Surrogate-model predictions

[ML-estimated r2SCAN] SiC (space group F-43m), Ca_C + V_C complex in the -4 charge state, 3C: activation energy for migration = 4.58 eV